Estimated by a model fitted to DFT

{"formula": "diamond cubic Si", "case": "I_Si-Pt_Si complex", "xc": "ML-HSE06", "remark": "shallow levels aren't counted", "distance of the +1/0 level below the conduction band [eV]": 0.25}
{"formula": "α-quartz SiO2", "case": "Y on the Si sublattice with an extra Cu atom between lattice sites as its nearest neighbour", "xc": "ML-estimated HSE06", "remark": "shallow levels aren't counted", "ε(0/-2) measured down from the conduction band edge [eV]": 1.08}